Crystal  Symmetry  Functional  Longitudinal sound speed [km/s]
Y₂Mg₅As₃PtAu₄  R3̄  ML-r2SCAN meta-GGA  3.95